Estimated by a model fitted to DFT

With ML-estimated HSE06, we obtain for the O-Be pair (O_N–Be_i) in β-Si3N4 (P63/m, hexagonal) (remark: shallow levels aren't counted) a (1−/3−) transition level above the valence band of 5.19 eV.

Calculations on Cu on Cd's site next to Mn on Cd's site in zinc-blende CdTe (F-43m) with ML-HSE06 yield a pairing energy (> 0 is attractive) for Cu_Cd[0] + Mn_Cd[0] → (Cu_Cd-Mn_Cd)[0] of 0.28 eV.

Calculations on C on Al's site next to Sb on Al's site in wurtzite AlN (P63mc) with ML-HSE06 (remark: shallow levels aren't counted) yield a (0/1−) acceptor level above the valence band of 4.01 eV.

Calculations on the Al-S pair (AlLa–SO) in hexagonal La2O3 with surrogate HSE06 (remark: shallow levels aren't counted) yield a (4+/2+) transition level above the valence band of 1.77 eV.

Calculations on the Fe-Li pair (FeMg–LiMg) in MgO (Fm-3m, cubic) with ML-estimated HSE06 yield a pairing energy (> 0 is attractive) for Fe_Mg[2+] + Li_Mg[1−] → (Fe_Mg-Li_Mg)[1+] of 1.03 eV.

With ML-HSE06, we obtain for the Re-vacancy pair (ReGa–VGa) in zinc-blende GaAs (remark: shallow levels aren't counted) a (2−/3−) triple acceptor level above the valence band of 1.31 eV.

Calculations on the Ge-Re pair (GeHf–ReHf) in ordered Hf0.5Zr0.5O2 (Pc, monoclinic) (atomically ordered alloy) with ML-HSE06 (remark: shallow levels aren't counted) yield a (3+/2+) triple donor level above the valence band of 2.53 eV.

With ML-r2SCAN, we obtain for Ta_i diffusion in monoclinic ZrO2 (P21/c, monoclinic) (singly positive) a migration barrier of 2.64 eV.